Surrogate-model predictions

[ML-estimated HSE06] alpha-aluminum oxide, pair made of lithium replacing aluminum and tin replacing aluminum: binding energy for (Li_Al–Sn_Al)^× from Li_Al′ + Sn_Al^• (positive if bound) = 0.8 eV
[estimated HSE06] cuprite (copper(I) oxide), pair made of yttrium replacing copper and a vacancy on the oxygen sublattice: binding energy for (Y_Cu–V_O)^• from Y_Cu^• + V_O^× (positive if bound) = 0.36 eV
[ML-predicted HSE06] wurtzite aluminum nitride, pair made of phosphorus replacing nitrogen and interstitial oxygen: binding energy for Fermi level at the valence band maximum (positive if bound) = 2.75 eV
[ML-predicted HSE06] monoclinic zirconium dioxide, pair made of aluminum replacing zirconium and zinc replacing zirconium: binding energy for (Al_Zr–Zn_Zr)′ from Al_Zr′ + Zn_Zr^× (positive if bound) = 1.15 eV
[surrogate HSE06] rutile GeO2 (space group P42/mnm), interstitial H next to interstitial H: binding energy for (H_i–H_i)^•• from H_i^• + H_i^• (positive if bound) = -0.22 eV
[ML-HSE06] hexagonal gallium(III) nitride, pair made of indium replacing gallium and tungsten replacing gallium: binding energy for neutral pair from neutral constituents (positive if bound) = 0.05 eV
[surrogate HSE06] 2H-tungsten disulphide, pair made of phosphorus replacing sulfur and titanium replacing tungsten: binding energy for (P_S–Ti_W)′ from P_S′ + Ti_W^× (positive if bound) = 0.15 eV
[estimated HSE06] 2H-tungsten diselenide, pair made of oxygen replacing selenium and oxygen replacing selenium: binding energy for (O_Se–O_Se)^× from O_Se^× + O_Se^× (positive if bound) = 0.16 eV
[ML-HSE06] α-quartz silicon dioxide (space group P3_221, no. 154), pair made of interstitial silicon and interstitial vanadium: binding energy for (Si_i–vanadium_i)^•••• from Si_i^•• + vanadium_i^•• (positive if bound) = -2.48 eV
[ML-estimated HSE06] 3C-silicon carbide (space group F-43m, no. 216), pair made of gold replacing carbon and boron replacing silicon: binding energy for (Au_C–B_Si)^× from Au_C^• + B_Si′ (positive if bound) = 2.3 eV
[estimated HSE06] h-BN (space group P63/mmc), Cl on N's site next to N on B's site: binding energy for (Cl_N–N_B)^• from Cl_N^• + N_B^× (positive if bound) = 3.8 eV
[ML-HSE06] zinc-blende gallium antimonide (space group F-43m, no. 216), pair made of bromine replacing antimony and a vacancy on the antimony sublattice: binding energy for (Br_Sb–V_Sb)^× from Br_Sb^• + V_Sb′ (positive if bound) = 0.8 eV